According to ML-r²SCAN+rVV10, a Zn(10-10) contact to 1L TiS3 has an ideal work of separation (unrelaxed) of 0.45 J/m^2.
At the ML-r²SCAN+rVV10 level, a Mo(110) contact to 1L WSSe (S side down) shows an ideal work of separation (unrelaxed) of 1.61 J/m^2.